Estimates from a network trained on simulations for materials that may not exist

With ML-r2SCAN with HSE06 band edges, we obtain for YIr/β-Ga2O3(100) (remark: this method failed a lab check) an n-SBH of 0.1 eV. With ML-r2SCAN with HSE06 band edges, we obtain for TiC/InAs(110) (remark: this method failed a lab check) an n-SBH of -0.6 eV. Calculations on Pt2Ga3/BP(001) with ML-r2SCAN with HSE06 band edges (remark: this method failed a lab check) yield an n-SBH of 1.3 eV. Calculations on LaS on Si(111), with segregated In with ML-r2SCAN with HSE06 band edges (remark: this method failed a lab check) yield an n-SBH of 0.6 eV. With ML-r2SCAN with HSE06 band edges, we obtain for TiSb on AlN(10-10) (remark: this method failed a lab check) an n-SBH of 2.2 eV. Calculations on YGa2/CdS(000-1) with ML-r2SCAN with HSE06 band edges (remark: this method failed a lab check) yield an n-SBH of 0.1 eV. With ML-r2SCAN with HSE06 band edges, we obtain for ZrTe3/4H-SiC(0001) (remark: this method failed a lab check) an n-SBH of 0.9 eV. With ML-r2SCAN with HSE06 band edges, we obtain for PdIn/CdSe(000-1) (remark: this method failed a lab check) an n-SBH of 0.1 eV. Calculations on YNi3/ZnTe(001) with ML-r2SCAN with HSE06 band edges (remark: this method failed a lab check) yield an n-SBH of 0.7 eV. With ML-r2SCAN with HSE06 band edges, we obtain for NiSi/O-terminated diamond(111) (remark: this method failed a lab check) an n-SBH of 3.0 eV. With ML-r2SCAN with HSE06 band edges, we obtain for CoIn2/SiGe(110) (remark: this method failed a lab check) an n-SBH of 0.7 eV. Calculations on ScB12/AlGaSb2(001) with ML-r2SCAN with HSE06 band edges (remark: this method failed a lab check) yield an n-SBH of 0.4 eV. With ML-r2SCAN with HSE06 band edges, we obtain for Hf2Ga on AlP(001) (remark: this method failed a lab check) an n-SBH of 0.5 eV. With ML-r2SCAN with HSE06 band edges, we obtain for Ti3Ga/Si(001), with Ir segregation (remark: this method failed a lab check) an n-SBH of 0.4 eV. Calculations on Ti3Ga on 4H-SiC(000-1) with ML-r2SCAN with HSE06 band edges (remark: this method failed a lab check) yield an n-SBH of 0.7 eV. Calculations on Ti2In5/β-Ga2O3(100) with ML-r2SCAN with HSE06 band edges (remark: this method failed a lab check) yield an n-SBH of 0.3 eV.